Compound, Space group, System, Functional, Specific surface energy [J/m²]
YFeO3, Pnma, (001) surface, ML-r2SCAN+U, 1.47
TaYSrBaO₆, "Pc, no. 7", (010) face, ML-DFT-r2SCAN, 1.26